A fitted model's guesses for materials that may not exist (not calculations)

compound & symmetry & functional & Debye temperature θ$_D$ [K] \\
\hline
LaPt$_2$Bi & Pmmn & ML-r2SCAN+rVV10 & 148 \\
Hf$_3$In$_2$Al & Fd$\bar{3}$m & ML-r2SCAN & 273 \\
CoSc2MoO8 & Cmmm & ML-r2SCAN+U & 645 \\
CaLaB$_4$Si$_4$ & P4/m & ML-r2SCAN & 615 \\
Y2LaSn6 & Cmmm & ML-r2SCAN & 251 \\
Zr6RhCu5 & Cmmm & ML-r2SCAN & 278 \\
Y$_4$Rh$_3$Al & Pmm2 & ML-r2SCAN & 230 \\
Ta$_2$Te$_8$I & I422 & ML-r2SCAN+rVV10 & 135 \\
Ta2Mo2PtAu8 & C2/m & ML-r2SCAN & 228 \\
Ca$_5$V$_3$O$_{13}$ & P1 & ML-r2SCAN+rVV10 & 453 \\
YMg$_2$Pd$_4$Ca & R$\bar{3}$m & ML-r2SCAN & 238 \\
BiZrNiIn & P4mm & ML-r2SCAN & 231 \\
LaMg2 & I4/mmm & ML-r2SCAN & 253 \\
Tl$_4$GaAs$_2$P$_{17}$ & Imm2 & ML-r2SCAN & 225 \\
Zr$_5$Mn$_4$Ga$_2$Fe$_2$Ni$_9$ & P4/mmm & ML-r2SCAN & 388 \\
MgFe2(SiO4)2 & P21 & ML-r2SCAN+U & 471 \\
Sn4SeS3 & R-3 & ML-r2SCAN & 199 \\
V$_2$Ru$_3$Mn & Cmmm & ML-r2SCAN & 483 \\
triclinic Sr2PtBiAl4 & P-1, #2 & ML-r2SCAN & 262 \\
Ni$_8$Pt$_6$Al & P$\bar{1}$ & ML-r2SCAN & 343 \\
MnGeO$_2$ & P1 & ML-r2SCAN+U & 348 \\
Mg$_2$Ir$_4$Zn$_2$B & I4/mmm & ML-r2SCAN & 332 \\
SbAg$_3$Br$_2$Cl$_6$ & P$\bar{1}$ & ML-r2SCAN+rVV10 & 138 \\
AlInSiNi3 & C222 & ML-r2SCAN & 453 \\
TiScSi & Pnma & ML-r2SCAN & 525 \\
YMnO$_2$N & C2/c & ML-r2SCAN & 589 \\
Ca7Pd & R-3m & ML-r2SCAN & 212 \\
Ru$_2$HfSi & Cmcm & ML-r2SCAN & 393 \\
K$_3$TlSnO$_2$F$_4$ & Aea2 & ML-r2SCAN & 254 \\
La$_2$Y$_5$Mg$_3$Al$_3$Sn$_3$Au$_4$ & P3m1 & ML-r2SCAN & 283 \\
LaHf$_2$Ga$_{12}$Fe$_{18}$Cu$_6$ & Pm & ML-r2SCAN & 370 \\
Rh2SiGe & I4/mmm & ML-r2SCAN & 397 \\